Estimates, from a fitted model

For each compound: ML-estimated refractive index; ML-estimated formation enthalpy [eV per atom]; ML-estimated volume per atom [Å³]; ML-estimated band-gap energy [eV]
(NH₄)₂AgInF₆: 1.48 -1.33 9.80 4.4
TeH₈Cl₆O₂: 1.70 -0.77 16.17 3.8
Ba2FeBiO5: 2.18 -2.21 17.06 2.2
RhBr3: 2.62 -0.59 25.5 1.5
P-3m1 Li3AgS2O8: 1.57 -1.83 11.62 5.3
Pb0.552Cd0.0683Hg0.2048Sr0.175F2: 1.69 -2.52 15.95 4.8
P213 K2Ni2(MoO4)3: 1.83 -1.93 15.60 2.6
Na₃Cu₈Re₃As₄O₃₀: 1.90 -1.39 12.89 2.5
AgMgN: 2.83 -0.29 13.36 1.2
Si₃Ni₇O₁₂F₂: 1.84 -2.12 10.12 4.5
Immm Na2PtS2: 2.46 -0.97 20.1 1.5